Estimated by a model fitted to DFT

formula	space group	case	functional	remark	result
h-BN	P63/mmc	complex of Ga on the N sublattice and the Si_B substitutional defect at nearest-neighbour separation	ML-predicted HSE06	shallow levels aren't counted	E_C − ε(+1/0) 3.11 eV
ZnTe	F-43m	F on Te's site next to Ta on Zn's site	surrogate HSE06	shallow levels aren't counted	energy of the -1/-2 transition above the valence band top 2.08 eV
wurtzite GaN	-	W interstitial [+4]	surrogate r2SCAN	-	energy barrier for diffusion (excluding formation) 1.48 eV
MoS2	-	W interstitial in charge state +6, bulk 2H	estimated r2SCAN	-	migration barrier 1.63 eV